Task: estimate the ML-r2SCAN+rVV10 result for C12H28F2O4Pd (P-1).
Answer: mean electron mass 17.0 electron masses

Q: What does ML-r2SCAN with HSE06 band edges give for the SiGe (001)–YIr2 interface (remark: this method failed a lab check)?
A: The electron barrier is 0.55 eV.

Task: estimate the ML model of the study of a defect (r2SCAN, against HSE06's band edges) result for the H interstitial in MgNa2SbBr (P4/nmm) (remark: further charges may be stable).
Answer: defect's formation energy in mid-gap, under the growth that favours it 1.57 eV

Task: estimate the ML model of a dielectric-dependent hybrid with spin–orbit coupling result for the junction between Ba0.5Pb0.5Hf0.25Sn0.75O3 and LaScO3, strained to PbSn0.75Ti0.25O3 (001) (remark: this method failed a lab check).
Answer: electron barrier from the first layer into the second 1.79 eV